formula; symmetry; system; theory; remark; result
rhombohedral As2 Na1 Nb1; R-3m; (10-14)-oriented surface; an ML model of the study of adsorption in HSE06 (starting from r2SCAN's structures); -; hybrid-DFT (HSE06) adsorption energy for *S -0.45 eV
Mg14Al3Zn4Ga6Ag2; R-3m; -; ML-MS2; -; estimated band gap 0.00 eV
Li2O; Fm-3m; interstitial Cu; ML-r2SCAN with HSE06 band edges; further charges may be stable; donor level (0/+) above E_v 5.86 eV
monoclinic Ba2 Cd2 Sb3; C2/m; (71-1)-oriented surface, from the bulk band edges; ML-HSE06; -; IP 3.53 eV
Rb2PuNbBr12; P-1; -; ML-r2SCAN+rVV10; -; effective mass of holes 4.5 mₑ
amorphous Ga13As6Te46S35; -; -; ML-r2SCAN+rVV10; a learned potential made the glass; Young's modulus of elasticity 22.4 GPa
triclinic Mo1 Nb1 O6 Sr2; P-1; -; ML-r2SCAN+U and HSE06; -; electronic contribution to the dielectric constant 5.60
monoclinic Cr2 Nb3 V1; Cm; -; ML-r2SCAN; -; modulus of elasticity in shear 50 GPa
Nb (110)/CdF2 (111) (fluorite type) interface; -; -; ML-r2SCAN+rVV10 with HSE06 band edges; -; Φ_Bn 0.17 eV
orthorhombic As1 La2 Pd3; Fmmm; (113)-oriented surface; ML-PBEsol; -; vacuum work function 3.47 eV
cubic Ge16 Ni7 Ti6; Fm-3m; -; ML-r2SCAN; -; B_0 140 GPa
orthorhombic Ir1 P1 Te1; Pbca; -; ML-r2SCAN; -; r2SCAN electronic dielectric constant 16.8
monoclinic Ga7 Mo2 W2; C2/m; (132)-oriented surface; ML-r2SCAN; -; vacuum work function 4.47 eV
amorphous Si60P20Ta20 oxide; -; -; ML-r2SCAN; a learned potential made the glass; static dielectric constant 5.75
non-crystalline HfO2-La2O3-MgO-Y2O3 (13.5 mol% La2O3, 12.9 mol% MgO and 4.1 mol% Y2O3, balance HfO2); -; -; ML-r2SCAN with HSE06's shift; "a learned potential made the glass; this method failed a lab check"; estimated band gap energy by the Tauc method 5.53 eV
Ca2LaMoO5N; Cmc21; (110) surface; ML-r2SCAN; -; IP 5.48 eV
Zr5Si3 on SiGe(001); -; -; ML-r2SCAN with HSE06 band edges; this method failed a lab check; Φ_Bn 0.50 eV
rhombohedral Ge1 O8 Se8 Zr7; R3; (02-21)-oriented surface, from the bulk band edges; ML-HSE06; -; IP 6.26 eV
TlMg2PrCu2O7; P4/mmm; -; ML-HSE06; -; electronic contribution to the dielectric constant 4.83
Fm-3m Al(100) on Fm-3m YPo(100); -; -; ML-r2SCAN+rVV10; this method failed a lab check; ideal work of separation 1.22 J/m2
amorphous Ti30Si26N23H21 (at.%, mass density 2.214 g cm⁻³); -; -; ML-r2SCAN+rVV10; a learned potential made the glass; formation energy per atom (E_form) -0.75 eV/atom
GeSb2Te4 (0001) (R-3m) grown on SiO2 (10-10) (P3221), lattice match 2; -; -; ML-r2SCAN+rVV10 with HSE06 band edges; -; valence-band offset (GeSb2Te4 minus SiO2) 4.26 eV
hexagonal Ge3 Sc2 Y3; P63/mcm; (10-12)-oriented surface; an ML model of the study of adsorption in HSE06+D4 (starting from r2SCAN's structures); -; OH adsorption energy (HSE06+D4) -2.98 eV
orthorhombic Ca1 Ga2 O43 Ta6 Ti12; Imma; -; ML-r2SCAN+U; -; enthalpy of formation -3.18 eV/atom